A fitted model's guesses for known or invented materials (not calculations)

With ML-DFT-r2SCAN, we obtain for melt-quenched amorphous PbSiSeS (atomic ratio Pb:Si:Se:S = 7:27:61:5) (remark: a learned potential made the glass) a static dielectric constant of 7.7.

With ML-DFT-r2SCAN, we obtain for melt-quenched amorphous Si–Hf–Ta–O (13.1 at.% Si, 10.5 at.% Hf, 8.3 at.% Ta and 68.1 at.% O) (remark: a learned potential made the glass) a static dielectric constant of 9.9.

Calculations on melt-quenched amorphous Si–Mg–O–N (33.3 at.% Si, 2.1 at.% Mg, 56.2 at.% O and 8.4 at.% N) with ML-DFT-r2SCAN (remark: a learned potential made the glass) yield a static dielectric constant of 4.65.

With ML-DFT-r2SCAN, we obtain for amorphous Y60Ni36Zn4 oxide (remark: a learned potential made the glass) a static dielectric constant of 17.4.

With ML-DFT-r2SCAN, we obtain for melt-quenched amorphous Ca–Zn–O (27.5 at.% Ca, 22.5 at.% Zn and 50 at.% O) (remark: a learned potential made the glass) a static dielectric constant of 13.2.

Calculations on melt-quenched amorphous B–Ti–Bi–O (22.8 at.% B, 9.9 at.% Ti, 5.3 at.% Bi and 62 at.% O) with ML-DFT-r2SCAN (remark: a learned potential made the glass) yield a static dielectric constant of 11.1.

Calculations on melt-quenched amorphous W–Si–B–O–N (18.6 at.% W, 5.6 at.% Si, 5.3 at.% B, 61.3 at.% O and 9.2 at.% N) with ML-DFT-r2SCAN (remark: a learned potential made the glass) yield a static dielectric constant of 9.1.

Calculations on amorphous Hf92Lu8 oxynitride with 33% N with ML-DFT-r2SCAN (remark: a learned potential made the glass) yield a static dielectric constant of 22.9.